Formula  Symmetry  Functional  Resistivity times mean free path along worst axis [×10⁻¹⁶ Ω m²]
Ti4SnC3  P6_3/mmc, no. 194  ML-DFT (r2SCAN)  27
Pd2RhSc  I-4m2, no. 119  ML-DFT (r2SCAN)  14
Gd2NbN3  Immm  ML-DFT (r2SCAN)  34
CaLa5Te6  C2/m  ML-r²SCAN+rVV10  23
IrPtSi2  Pmc2_1, no. 26  ML-DFT (r2SCAN)  52
Se2CuSb3  Fmmm  ML-r²SCAN+rVV10  42
Y6Mg4Zr5PtAu2  I4/mmm, no. 139  ML-DFT (r2SCAN)  49
CeMnFe3Ge2Ir12Ru10  Pm, no. 6  ML-DFT (r2SCAN)  42